Estimates for ideal, clean interfaces

K(100) covered by Ni₂Si(001) by estimated r²SCAN+rVV10 → work of separation 1.42 J/m²
Im-3m Cr(110) on Fd-3m YRh2(100) by estimated r²SCAN+rVV10 → work of separation 3.7 J/m²
MgF₂(101) covered by TiRe(100) by estimated r²SCAN+rVV10 (remark: this method failed a lab check: work of separation) → work of separation 0.74 J/m²
Na₂S(110) covered by InSb(110) by estimated r²SCAN+rVV10 → work of separation 0.8 J/m²